| Formula | Space group | System | Functional | Remark | Result |
|---|---|---|---|---|---|
| amorphous As30P6Se64 | - | - | ML-r2SCAN | a learned potential made the glass | low-frequency dielectric constant 11 |
| amorphous silicon zirconium yttrium oxynitride (Si0.69Zr0.21Y0.1O0.688N0.841) | - | - | ML-r2SCAN+rVV10 | a learned potential made the glass | mass density 3.7 g/cm3 |
| junction between LaxBi1−xAlO3 (x = 0.5) and BiAlO3, strained to CaTi0.75Ge0.25O3 (001) | - | - | an ML model of a dielectric-dependent hybrid + SOC | this method failed a lab check | conduction band offset Ec(BiAlO3) − Ec(La0.5Bi0.5AlO3) -0.8 eV |
| Ag2Cd5SnO8 | I4/mmm, No. 139 | - | ML-r2SCAN | - | bulk resistivity at room temperature 55 μΩ·cm |
| Hf2V3Ga | R-3m, No. 166 | - | ML-r2SCAN | - | ħω_p 2.5 eV |
| Zn | P63/mmc, No. 194 | dilute Pd dopant | ML-r2SCAN | - | heat of solution ΔH_sol from the pure element -0.8 eV |
| Mg3Sb2As4 | I4122, No. 98 | - | ML-HSE06 | - | predicted band gap Eg 1.0 eV |
| Sn | P63/mmc, No. 194 | dilute Sr dopant | ML-r2SCAN | - | heat of solution ΔH_sol from the pure element -0.5 eV |
| InCu9SbAu6 | Amm2, No. 38 | - | ML-r2SCAN | - | formation enthalpy 0.0 eV per atom |
| Fm-3m K2Se(110) on P63/mmc BN(0001), fit 2 | - | - | ML-r2SCAN+rVV10 with HSE06 band edges | - | valence band offset Ev(K2Se) − Ev(BN) 2.0 eV |
| Ac4Mn3BiPt2 | P2/m, No. 10 | - | ML-r2SCAN | - | bulk modulus B0 55 GPa |
| Ho2CoSi2 | Cmce, No. 64 | - | ML-r2SCAN | 4f levels left out | predicted band gap Eg 0.0 eV |